Machine-learning estimates, not calculations

[ML-predicted r²SCAN+rVV10] hexagonal Pd2Si(10-10) deposited on zircon-type TbVO4(110) (remark: this method failed a lab check: work of separation): work of interfacial separation = 1.09 J m-2
[ML-predicted r²SCAN+rVV10] Au(001) on ZrN(001) (rock salt structure) (remark: this method has passed no lab check, and failed one on pairs that react): work of separation (WoS) = 2.44 J m-2
[ML-predicted r²SCAN+rVV10] interface between NiAl(110) and Ta2O5(111) (remark: this method failed a lab check: a work of adhesion's change between two substrates): work of separation (WoS) = 1.03 J m-2
[ML-predicted r²SCAN+rVV10] orthorhombic PdSi(111) deposited on cubic GaN(110) (remark: this method failed a lab check: work of separation): work of interfacial separation = 2.42 J m-2
[ML-predicted r²SCAN+rVV10] P63/mmc Ti2GaC(0001) on P21212 Pd7Se4(110): work of interfacial separation = 4.36 J m-2
[ML-predicted r²SCAN+rVV10] TaN(10-11) [P-6m2] deposited on trigonal Ta2C(10-10): work of interfacial separation = 4.78 J m-2
[ML-predicted r²SCAN+rVV10] C2/m Ni3Sn4(001) on Pm-3m LaSn3(111): work of interfacial separation = 1.55 J m-2
[ML-predicted r²SCAN+rVV10] Pm-3m ScPt3(111) on P63/mmc Ti(10-10): work of interfacial separation = 5.13 J m-2
[ML-predicted r²SCAN+rVV10] rhombohedral As(0001) deposited on monoclinic YNbO4(22-1) (remark: this method failed a lab check: work of separation): work of interfacial separation = 0.44 J m-2
[ML-predicted r²SCAN+rVV10] cubic Ho2O3(110) deposited on orthorhombic BaZnF4(010): work of interfacial separation = 1 J m-2
[ML-predicted r²SCAN+rVV10] cubic LaNi2(100) deposited on tetragonal Zr3GeO8(001) (remark: this method failed a lab check: work of separation): work of interfacial separation = 2.5 J m-2
[ML-predicted r²SCAN+rVV10] cubic CoGa(110) deposited on SiO2(110) [I-42d] (remark: this method failed a lab check: work of separation): work of interfacial separation = 1.18 J m-2
[ML-predicted r²SCAN+rVV10] rock-salt PaN(100) deposited on tetragonal FeNi(001): work of interfacial separation = 4.05 J m-2
[ML-predicted r²SCAN+rVV10] rhombohedral RbPrSe2(0001) deposited on TiO2(100) [P4_2/mnm]: work of interfacial separation = 0.39 J m-2
[ML-predicted r²SCAN+rVV10] WC-type ZrTe(10-11) deposited on rhombohedral TlSbTe2(11-20) (remark: this method failed a lab check: work of separation): work of interfacial separation = 1.58 J m-2
[ML-predicted r²SCAN+rVV10] trigonal Ho2O2Se(0001) deposited on tetragonal BiOBr(001): work of interfacial separation = 0.31 J m-2